formula; symmetry; functional; remark; result
SrLa2Ag3; #123; ML-r²SCAN; -; ω_p 4.10 eV
amorphous Ta58H42 at 1.626 g/cm³; -; ML-r²SCAN+rVV10; a learned potential made the glass; energy of formation ΔE_f -0.06 eV per atom
HfAlTaOx glass (Hf:Al:Ta = 55:23:22); -; ML-r²SCAN+rVV10; a learned potential made the glass; ρ 8.04 g/cm^3
RuAl(110) on MgF2(110) (rutile structure); -; ML-r²SCAN+rVV10 with HSE06 band edges; -; electron barrier height 2.86 eV